Machine-learning estimates, not calculations

We ran surrogate r2SCAN+rVV10 on Ba(110)/ruthenium diboride-type RuB2(110) (remark: this method has passed no lab check, and failed one on pairs that react) and found that its work of separation is 2 J/m².
We ran surrogate r2SCAN+rVV10 on monoclinic CuAl(10-1) deposited on fcc Ni(111) and found that its work of separation is 3.68 J/m².
We ran surrogate r2SCAN+rVV10 on L12 ScRh3(110) deposited on cubic K2O(111) (remark: this method failed a lab check: work of separation) and found that its work of separation is 1.08 J/m².
When monoclinic CuAl(11-2) deposited on hexagonal Cd(10-11) is calculated with surrogate r2SCAN+rVV10, the work of separation is 1.81 J/m².
We ran surrogate r2SCAN+rVV10 on Pnma BeAl2O4(101) on Pnma NaMgF3(010) and found that its work of separation is 1.94 J/m².
When hexagonal SrAg5(10-10) deposited on tetragonal BaHI(001) is calculated with surrogate r2SCAN+rVV10 (remark: this method failed a lab check: work of separation), the work of separation is 0.37 J/m².
We ran surrogate r2SCAN+rVV10 on tetragonal CuInS2(110) deposited on ilmenite-type CaSnO3(10-14) and found that its work of separation is 1.09 J/m².
We ran surrogate r2SCAN+rVV10 on cubic LaPt2(111) deposited on L12 NbIr3(111) and found that its work of separation is 3.88 J/m².
When Pm-3m TmIn3(110) on Cc Cu2SiS3(010) is calculated with surrogate r2SCAN+rVV10 (remark: this method failed a lab check: work of separation), the work of separation is 1.27 J/m².
When rhombohedral KNdS2(0001) deposited on cubic ZnSe(110) is calculated with surrogate r2SCAN+rVV10, the work of separation is 0.23 J/m².
We ran surrogate r2SCAN+rVV10 on tetragonal SrWO4(101) deposited on cubic NaCl(100) and found that its work of separation is 0.38 J/m².
When Cmcm CaTi2O4(001) on P6/mmm CoSn(0001) is calculated with surrogate r2SCAN+rVV10, the work of separation is 1.99 J/m².
We ran surrogate r2SCAN+rVV10 on bcc Nb(110) deposited on cubic C(111) (remark: this method failed a lab check: work of separation) and found that its work of separation is 5.86 J/m².
When anti-ThCr2Si2-type La2BiO2(103) deposited on tetragonal CoPt(101) is calculated with surrogate r2SCAN+rVV10, the work of separation is 1.77 J/m².
When Fm-3m Rh(100) on Pm-3m PrMg(110) is calculated with surrogate r2SCAN+rVV10, the work of separation is 4.19 J/m².
We ran surrogate r2SCAN+rVV10 on Mn5Si3-type Y5Si3(0001) deposited on hexagonal CdSe(0001)B (remark: this method failed a lab check: work of separation) and found that its work of separation is 1.86 J/m².
We ran surrogate r2SCAN+rVV10 on hexagonal MoTe2(0001) deposited on tetragonal SrHBr(001) and found that its work of separation is 0.22 J/m².
We ran surrogate r2SCAN+rVV10 on bcc V(100) deposited on orthorhombic CaAg(010) and found that its work of separation is 1.96 J/m².
We ran surrogate r2SCAN+rVV10 on orthorhombic SrCaSn(001) deposited on zinc-blende ZnTe(111)B and found that its work of separation is 0.96 J/m².
We ran surrogate r2SCAN+rVV10 on rock-salt TbN(100) deposited on tetragonal BaO2(001) and found that its work of separation is 1.22 J/m².
When orthorhombic PdGe(101) deposited on hexagonal SrCuAs(0001) is calculated with surrogate r2SCAN+rVV10 (remark: this method failed a lab check: work of separation), the work of separation is 1.18 J/m².
We ran surrogate r2SCAN+rVV10 on orthorhombic ZrSi(010) deposited on rhombohedral TlBiS2(10-14) (remark: this method failed a lab check: work of separation) and found that its work of separation is 1.02 J/m².
We ran surrogate r2SCAN+rVV10 on Ni(111)/cubic perovskite-type SrVO3(110) (remark: this method has passed no lab check, and failed one on pairs that react) and found that its work of separation is 1.48 J/m².
When β-WP2(021) deposited on tetragonal TmOI(001) is calculated with surrogate r2SCAN+rVV10 (remark: this method failed a lab check: work of separation), the work of separation is 0.18 J/m².